Machine-learning estimates, not calculations

Formula, Symmetry, System, Theory, Remark, Result
alpha-quartz GeO2, P3121, Ba on Ge's site next to P on Ge's site, estimated HSE, -, binding energy for Fermi energy at mid-gap (energy cost of separating the pair) 2.05 eV
monoclinic Ga₂O₃, C2/m, "Seᵢ diffusion, β-phase, neutral charge state", surrogate r²SCAN, -, migration barrier 0.3 eV
monoclinic HfO₂, -, (La_Hf + Si_O) complex, ML-predicted HSE, -, binding energy for La_Hf′ + Si_O× → (La_Hf-Si_O)′ (energy cost of separating the pair) 0.71 eV
monoclinic ordered Hf₀.₅Zr₀.₅O₂, Pc, "(Ba_Hf + Vac_Zr) complex, chemically ordered alloy", surrogate HSE, shallow levels aren't counted, (1-/2-) charge transition level below the CBM 3.79 eV
wurtzite AlN, P63mc, La on Al's site next to N on Al's site, ML-predicted HSE, shallow levels aren't counted, (2+/1+) charge transition level above the VBM 1.21 eV
Y3Al5O12, Ia-3d, "S migration by the vacancy mechanism, garnet, on O's site, paired with a vacancy of O, charge 0", ML-r²SCAN, -, migration barrier 3.66 eV
sapphire (Al₂O₃), -, (Li_Al + Hᵢ) complex, surrogate HSE, -, binding energy for Li_Al′′ + Hᵢ′ → (Li_Al-Hᵢ)′′′ (energy cost of separating the pair) -0.65 eV
hexagonal MoS₂, P6₃/mmc, "Niᵢ diffusion, bulk 2H, 2+ charge state", ML-r²SCAN, -, migration barrier 1.08 eV
alpha-CaF₂, -, (Ba_Ca + S_F) complex, estimated HSE, -, binding energy for Ba_Ca• + S_F••• → (Ba_Ca-S_F)•••• (energy cost of separating the pair) 0.62 eV
α-quartz SiO₂, P3₂21, (N_O + Vac_Si) complex, ML-HSE, -, binding energy for N_O× + Vac_Si× → (N_O-Vac_Si)× (energy cost of separating the pair) 3.3 eV
cubic Sc2O3, Ia-3, Al on Sc's site next to Y on Sc's site, ML-predicted HSE, -, binding energy for Al_Sc• + Y_Sc× → (Al_Sc-Y_Sc)• (energy cost of separating the pair) 0.27 eV
La2O3, P-3m1, "Ni migration by the vacancy mechanism, hexagonal, on La's site, paired with a vacancy of La, charge -2", ML-predicted r²SCAN, -, migration barrier 1.96 eV
SiC, F-43m, "Mo migration by the vacancy mechanism, 3C, on C's site, paired with a vacancy of C, charge +1", ML-estimated HSE, -, migration barrier 5.73 eV
diamond cubic Si, Fd-3m, Au on Si's site next to Ru on Si's site, ML-HSE, shallow levels aren't counted, acceptor ionization energy (0/1-) 0.93 eV
monoclinic ZrO₂, -, (Vac_Zr + Crᵢ) complex, estimated HSE, -, binding energy for neutral pair from neutral constituents (energy cost of separating the pair) 7.27 eV
Ge, -, (S_Ge + Te_Ge) complex, ML-predicted HSE, -, binding energy for S_Ge× + Te_Ge•• + 2 e⁻ → (S_Ge-Te_Ge)× (energy cost of separating the pair) 1.67 eV
cubic BAs, F-43m, complex of a Cu interstitial and a vanadium interstitial, surrogate HSE, -, binding energy for neutral pair from neutral constituents (energy cost of separating the pair) 1.22 eV
ZnSe, -, "vacancy-assisted diffusion of substitutional P on Se sites, 1- charge state", ML-predicted r²SCAN, -, migration barrier 2.31 eV
β-Si₃N₄, -, (As_Si + Kᵢ) complex, estimated HSE, shallow levels aren't counted, (0/2-) charge transition level above the VBM 4.44 eV
fluorite CeO₂, -, (N_O + Ta_Ce) complex, surrogate HSE, -, binding energy for neutral pair from neutral constituents (energy cost of separating the pair) 2.19 eV
SrTiO3, I4/mcm, "As migration by the interstitial mechanism, tetragonal, charge +5", ML-predicted HSE, -, migration barrier 1.58 eV
bixbyite In₂O₃, -, (As_In + Be_In) complex, ML-HSE, shallow levels aren't counted, (2+/1+) charge transition level below the CBM 1.94 eV
h-BN, -, (Ba_B + Mg_B) complex, ML-estimated HSE, -, binding energy for Ba_B′ + Mg_B′ → (Ba_B-Mg_B)′′ (energy cost of separating the pair) -0.05 eV
GaN, -, complex of a H interstitial and a vanadium interstitial, estimated HSE, shallow levels aren't counted, (1+/0) charge transition level above the VBM 2.68 eV